Estimates, from a fitted model

# ML-estimated Debye characteristic temperature [K]; ML-estimated bulk modulus [gigapascals]; ML-estimated rigidity [GPa]; ML-estimated heat conductivity [W/(m K)]
In9 K1 Li2 = 175, 33.8, 14.4, 32.5
Ba1 Nb4 O6 = 496, 188, 107, 20.6
C1 Mo1 Zr1 = 476, 216, 105, 25.9
Hf₀.₉₆Sc₀.₀₄WSi = 371, 205, 118, 15.4
Eu1 Ga1 S4 Zn1 = 270, 52, 24.7, 2.13
Li0.88Nb3O1.38N2.62 = 453, 216, 120, 17.1
Nd1 Rh1 Sb1 = 244, 104, 39.8, 7.3
Nb₀.₀₉Ta₀.₉₁ = 253, 198, 68, 49.9
Pd0.1Mo0.9 = 385, 264, 95, 25.9
Ta₀.₃₁Hf₀.₆₉ = 150, 113, 31.0, 15.4
Nb₀.₃₃Mo₀.₆₇ = 367, 248, 74, 61
Mn2SiAg = 327, 108, 51, 13.9
Ba₀.₉₂Ni₄V₉.₃Sn₂.₇ = 347, 132, 64, 3.60
Ba1 Hf1 Mn2 = 185, 42.0, 21.8, 2.46
Ca0.7Sr0.3Co1.91As2 = 272, 63, 42.6, 13.2
Ge2 N2 Y1 = 422, 103, 66, 13.1